These notes report only estimates from a machine-learned model of what the named methods would give, not calculations or measurements. Some random noise has been added.

Next is the (P_S–N_S) defect complex in 2H-tungsten disulphide, where estimated HSE06 puts the pair binding energy for neutral defects (> 0 is attractive) at 0.8 eV.
[estimated r²SCAN] The interfacial work of separation (both surfaces relaxed, impurity retained by the one that binds it more strongly) for an interface holding Cr at a coverage of 0.27 ML between iridium(111) and baddeleyite-structured hafnium oxide (111) (remark: not checked against measurements) is 1.3 J m⁻².
The relaxed work of separation (impurity left on the energetically preferred surface) for gold(001) in contact with calcium tungstate (001) across an interface containing 12.9 O atoms per square nanometre (remark: not checked against measurements), according to estimated r²SCAN, is about 0.0 J m⁻².
Note that the estimated HSE06 binding energy (> 0 is attractive) for neutral defects for the zirconium–fluorine complex (Zr$_{\mathrm{In}}$–F$_{\mathrm{As}}$) in CuAu-I ordered In$_{0.5}$Ga$_{0.5}$As (ordered mixed crystal) is 0.58 eV.
Estimated r²SCAN+rVV10 | aluminum(111)/Ti-ended pentatitanium trisilicide (0001) with 2.1 atoms/nm² of H between film and substrate (remark: this method has passed no lab check, and failed one on pairs that react) | relaxed film-substrate work of separation | about 2.5 J m⁻²
The estimated r²SCAN value of the segregation energy (final minus initial energy as the dopant leaves the semiconductor interior for the best interface site) for an extra W atom between lattice sites at the interface of bismuth on silicon(111) (remark: an idealized interface) is -0.48 eV.
Estimated HSE06 puts the E_b (> 0 is attractive) for neutral defects for a nearest-neighbor Nb_i–Cr_i pair in diamond cubic Si (#227) at 0.88 eV.
With estimated r²SCAN, the segregation energy (energy change on moving the dopant from inside the semiconductor to its most stable interface site) for a single C interstitial at the boundary between silicon(100) and a film of CaGe (remark: an idealized interface) is -1.5 eV.
Checked the estimated r²SCAN segregation energy per atom (most stable interface position minus a position inside the semiconductor) for the C interstitial at the interface of silicon(100) with an overlayer of a-Ta₀.₇La₀.₃O₂.₂ (remark: an idealized interface; a learned potential made the glass) and got about -1.2 eV.
The estimated HSE06 data give the E_bind (isolated defects minus complex) for neutral defects for the Be-vacancy pair (Be_Ga–v_Ga) in monoclinic indium gallium zinc oxide (P2/m, no. 10, ordered arrangement of the alloy atoms) as about -0.15 eV.
As for the (Sb_Si + Cr_i) complex in 4H-SiC (P63mc), the E_bind (neutral defects, positive means attraction) with estimated HSE06 comes out at 0.5 eV.
The estimated HSE06 data give the E_bind for neutral pair from neutral constituents (energy cost of separating the pair) for a vacancy of Zn next to interstitial Na in ZnTe (F-43m) as about 3.3 eV.
The estimated r²SCAN+rVV10 data give the relaxed interfacial work of separation for thallium(0001) deposited over a sheet density of 1.2e15 O atoms per cm² on Zr-ended zirconium tin carbide (0001) (remark: this method has passed no lab check, and failed one on pairs that react) as about 0.6 J m⁻².
For an iron–gold defect pair (Fe_{Zr}–Au_{Si}) in zircon-type ZrSiO₄, the binding energy (positive if they attract) (between neutral defects) expected from estimated HSE06 is about 1.2 eV.
Estimated HSE06 | diamond-cubic Ge (Fd-3m) containing Ag at an interstitial site attached to the vacancy-dopant cluster Be4V | neutral-interstitial binding energy | 3.2 eV
Turning to the S_i defect attached to a single N4V defect in diamond cubic Si (Fd-3m), the estimated HSE06 interstitial detachment energy (cost of moving the added interstitial far from the cluster, all species neutral) amounts to about 1.10 eV.
Property: best-site segregation energy; system: an interstitial Al atom where hafnium disilicide (C49) meets SiGe(100) (remark: an idealized interface); estimated r²SCAN value: -2.02 eV.
